Within ML-DFT-r2SCAN, triclinic AlVO4 (P-1) (at 300 K) is found to have an isotopically pure lattice thermal conductivity of 7.9 W/(m K).
InAl7As8 (F-43m) was studied in ML-r²SCAN+rVV10, where its mean lattice thermal conductivity with one isotope of each element at 300 K by the Boltzmann equation in r2SCAN equals 38 W/(m K).
BaZn2As2 (P-3m1) (at 300 K) was studied in ML-DFT-r2SCAN, where its isotopically pure lattice thermal conductivity equals 4.2 W/(m K).
trigonal NaNbO3 (P-31c) was studied in ML-DFT-r2SCAN, where its mean lattice thermal conductivity with one isotope of each element at 300 K by the Boltzmann equation in r2SCAN equals 3.6 W/(m K).